Learned estimates of DFT results.

Within ML-r2SCAN meta-GGA, a neutral Ra vacancy in RaSi6ON8 (space group Imm2) (Ra-rich) is found to have a defect formation energy of 8.58 eV.
Within ML-r2SCAN+U, a neutral missing O atom in orthorhombic FeLiMgO3 (space group Imm2, #44) (O-rich chemical potentials) is found to have a defect formation energy of 4.71 eV.
Within ML-r2SCAN meta-GGA, a neutral missing Au atom in hexagonal AuInTm (space group P-62m, #189) (Au-rich chemical potentials) is found to have a defect formation energy of 1.96 eV.
Within ML-r2SCAN+rVV10, a neutral Hg vacancy in Hg4BeTe5 (space group P3m1) (Hg-rich) is found to have a defect formation energy of 0.83 eV.
Within ML-r2SCAN meta-GGA, a neutral Br vacancy in Br4IrCo3 (space group Pmm2) (Br-rich) is found to have a defect formation energy of 2.24 eV.
A neutral missing Pb atom in monoclinic O3PbRbTl (space group P21/m, #11) (Pb-rich chemical potentials) was studied in ML-r2SCAN meta-GGA, where its defect formation energy equals 4.37 eV.
A neutral Ni vacancy in Fe5Ni2Pt4Rh6 (space group C2/m) (Ni-rich) was studied in ML-r2SCAN meta-GGA, where its defect formation energy equals 1.54 eV.
A neutral missing Se atom in rhombohedral Bi3Se6Tb (space group R3m, #160) (Se-rich chemical potentials) was studied in ML-HSE06+D3, where its defect formation energy equals 2.07 eV.
Within ML-r2SCAN meta-GGA, a neutral Si vacancy in BaSiTeO6 (space group C2/c) (Si-rich) is found to have a defect formation energy of 13.69 eV.
Within ML-r2SCAN meta-GGA, a neutral missing B atom in hexagonal BGaTe (space group P-62c, #190) (B-rich chemical potentials) is found to have a defect formation energy of 1.69 eV.
A neutral missing S atom in orthorhombic CrMn2S3 (space group Ibam, #72) (S-rich chemical potentials) was studied in ML-r2SCAN meta-GGA, where its defect formation energy equals 3.81 eV.
A neutral missing Rh atom in trigonal Ba6Rh2Te (space group P-31m, #162) (Rh-rich chemical potentials) was studied in ML-r2SCAN meta-GGA, where its defect formation energy equals 0.40 eV.
A neutral missing O atom in tetragonal Fe5O8Zn (space group I-4m2, #119) (O-rich chemical potentials) was studied in ML-r2SCAN+U, where its defect formation energy equals 3.86 eV.
A neutral missing Mn atom in orthorhombic Mn2Ni5Si (space group Pbam, #55) (Mn-rich chemical potentials) was studied in ML-r2SCAN meta-GGA, where its defect formation energy equals 2.01 eV.
A neutral missing Al atom in tetragonal AlFe2Si (space group P4/mmm, #123) (Al-rich chemical potentials) was studied in ML-r2SCAN meta-GGA, where its defect formation energy equals 2.19 eV.
A neutral missing Ti atom in hexagonal Bi2RuTi6 (space group P-62m, #189) (Ti-rich chemical potentials) was studied in ML-r2SCAN meta-GGA, where its defect formation energy equals 1.15 eV.
Within ML-r2SCAN meta-GGA, a neutral missing O atom in hexagonal NaO2Y (space group P63/mmc, #194) (O-rich chemical potentials) is found to have a defect formation energy of 6.98 eV.
Within ML-r2SCAN meta-GGA, a neutral In vacancy in EuAgIn (space group Pnma) (In-rich) is found to have a defect formation energy of 1.58 eV.
A neutral missing Fe atom in monoclinic F5FeSr (space group P21/c, #14) (Fe-rich chemical potentials) was studied in ML-r2SCAN+U, where its defect formation energy equals 11.32 eV.
Within ML-r2SCAN meta-GGA, a neutral missing Se atom in monoclinic NaSbSe2 (space group C2/c, #15) (Se-rich chemical potentials) is found to have a defect formation energy of 1.63 eV.
A neutral missing Se atom in tetragonal AgGa2LiSe4 (space group I-4, #82) (Se-rich chemical potentials) was studied in ML-r2SCAN+rVV10, where its defect formation energy equals 2.68 eV.
A neutral missing Co atom in cubic CoGeRhZn (space group F-43m, #216) (Co-rich chemical potentials) was studied in ML-r2SCAN meta-GGA, where its defect formation energy equals -0.15 eV.
Within ML-r2SCAN+U, a neutral missing O atom in triclinic ordered Na2.5Li0.5CoCO7P (space group P1, #1) (O-rich chemical potentials) is found to have a defect formation energy of 4.39 eV.
Within ML-r2SCAN+U, a neutral missing O atom in tetragonal BeO4Ti2 (space group I41/a, #88) (O-rich chemical potentials) is found to have a defect formation energy of 6.55 eV.